Neural-network predictions

ML-DFT (r2SCAN) gives trigonal CuPtTe (space group P-3m1) a r.m.s. Fermi speed of 6.90 ×10⁵ m/s. ML-DFT (r2SCAN) predicts that trigonal YNb4Al3Ga3 (space group P31m) has a r.m.s. Fermi speed of 2.97 ×10⁵ m/s.